Predictions of a model fitted to DFT for materials that may not exist

NaAu(SO4)2 [#12] | ML-r2SCAN | static dielectric constant: 6.4
amorphous Lu57Al25Sr18 oxide | ML-r²SCAN+rVV10 (remark: a learned potential made the glass) | formation energy: -3.5 eV/atom
a-Y0.7P0.3O1.8–gallium arsenide interface | ML-r²SCAN with hybrid band edges (remark: a learned potential made the glass; this method failed a lab check) | electron barrier: 2.7 eV
Li3Ca4Np2Ag3S12 [P-1] | ML-r2SCAN | electron effective mass: 7 electron masses
silicon(111)/yttrium monosulfide interface, with segregated B | ML-r²SCAN with HSE06 band edges (remark: this method failed a lab check) | electron barrier: 0.6 eV
scandium lutetium oxide (ScLuO3) [#148] | ML-G0W0 with spin-orbit coupling | predicted band gap: 6.9 eV
NaLiAc4Ti3O14 [#15] | ML-r2SCAN | predicted band gap: 2.2 eV
aluminum tin oxide (Al4Sn3O12) [#220] | ML-DD-r²SCANH with spin-orbit coupling | predicted band gap: 6.4 eV